Values estimated by a neural network.

With ML-r²SCAN, we obtain for the neutral nickel vacancy in tetragonal Fe3 Ni4 Rh1 (I4/mmm, no. 139) (Ni-rich) an E_form of 1.8 eV. Calculations on the neutral oxygen vacancy in triclinic Cr2 Cs2 N2 O15 U1 (P-1, no. 2) (O-rich) with ML-r²SCAN yield an E_form of 0.9 eV. Calculations on the neutral germanium vacancy in monoclinic Ca1 Ge1 N1 (C2/m, no. 12) (Ge-rich) with ML-r²SCAN yield an E_form of 0.9 eV. With ML-r²SCAN, we obtain for a neutral In vacancy in MnPtIn (Pnma) (In-rich) an E_form of 1.7 eV. With ML-r²SCAN, we obtain for the neutral scandium vacancy in tetragonal Ga2 Mg1 Sc1 (P4/mmm, no. 123) (Sc-rich) an E_form of 2.3 eV. With ML-r²SCAN, we obtain for a neutral Au vacancy in Ga2Au (I4/mmm) (Au-rich) an E_form of 0.9 eV. With ML-r²SCAN, we obtain for the neutral indium vacancy in tetragonal In1 Ni1 Y1 (P4/m, no. 83) (In-rich) an E_form of 2.3 eV. With ML-r²SCAN, we obtain for the neutral nickel vacancy in cubic Cd2 Ni2 Rh3 (Pn-3m, no. 224) (Ni-rich) an E_form of 1.0 eV.